Surrogate-model predictions

ML-HSE06 predicts that the 1NN complex of Ti at a site normally held by Cu with the Sn-on-Cu substitution in Cu2O in Pn-3m has a binding energy of the complex formed via Sn_Cu(0) + Ti_Cu(0) → Sn_Cu–Ti_Cu(0) of 0.74 eV. estimated HSE06 gives a Zr_Al substitution next to a Cl_i interstitial in wurtzite AlN a binding energy (positive if they attract) (between neutral defects) of 2.69 eV. ML-predicted HSE06 gives a Si_Zn substitution next to an extra, interstitial chromium atom in wurtzite ZnO in P63mc an energy released by the reaction Si_Zn(+2) + Cr_i(0) → Si_Zn–Cr_i(+2) of 0.11 eV. ML-HSE06 predicts that B substituting for Si paired with interstitial O in α-quartz SiO2 has an association energy for B_Si(0) + O_i(0) → B_Si–O_i(0) of 1.99 eV.